## SiBH glass (atomic ratio Si:B:H = 47:46:7, 2.591 g/cm3)
ML-DFT-r2SCAN results
remark: a learned potential made the glass
static dielectric constant: 21.2

## Rh3Te2 in contact with H-terminated diamond(001)
ML-r²SCAN with HSE06 band edges results
remark: this method failed a lab check
electron barrier height: 4.91 eV

## TiO2(110) [P42/mnm]/cubic ZrC(100) junction
ML-r²SCAN+rVV10 results
remark: this method failed a lab check
W_sep: 1.03 J/m2

## amorphous Ti2Y2O7–GaN interface
ML-r²SCAN with hybrid band edges results
remark: a learned potential made the glass; this method failed a lab check
conduction band offset (Ti2Y2O7 relative to GaN): 1.06 eV

## SrCoMnN2 in Pmmn
ML-DFT-r2SCAN results
shear modulus: 48.3 GPa

## amorphous Hf0.9Ra0.1O1.9–4H-SiC interface
ML-r²SCAN with hybrid band edges results
remark: a learned potential made the glass; this method failed a lab check
conduction band offset (Hf0.9Ra0.1O1.9 relative to 4H-SiC): 0.82 eV

## NbAl(111) surface in Cmcm
ML-DFT-r2SCAN results
electron work function: 4.47 eV

## SbS2H5Cl6 in C2/c
ML-r²SCAN+rVV10 results
effective hole mass: 4.0 m₀

## Pb5ZrTi4O15 in Cmm2, Sn_{Zr}
ML-r²SCAN with HSE06 band edges results
remark: further charges may be stable
transition level ε(0/-1) measured from the VBM: 3.18 eV

## Ge0.33In0.25Te0.23As0.19 glass
ML-r²SCAN with HSE06's shift results
remark: a learned potential made the glass; this method failed a lab check
predicted Tauc optical gap: 0.30 eV

## HfZn5Cu3Pt19 in I4/mmm
ML-DFT-r2SCAN results
plasma frequency: 3.96 eV

## Cu6GeNbS8 in P63mc
ML-DFT-r2SCAN results
plasma frequency: 1.38 eV